an ML model of a dielectric-dependent hybrid+SOC gives the interface of YInO3 with SrTiO3, (001) orientation, at the in-plane lattice constant of LaScO3 (remark: this method failed a lab check) a valence band offset (YInO3 relative to SrTiO3) of -0.3 eV.
ML-r2SCAN+rVV10 predicts that trigonal BPH4 (space group P31) has an electron effective mass of 1.2 m_0.
ML-r²SCAN predicts that the crystalline Mo3AlC4–Al2O3 interface (remark: a learned potential made the glass; this method failed a lab check) has an effective gate work function φ_m,eff of 3.9 eV.
ML-r2SCAN+rVV10 predicts that a Ta (100) contact to ML WSi2N4 has an unrelaxed work of separation W_sep of 0.8 J/m².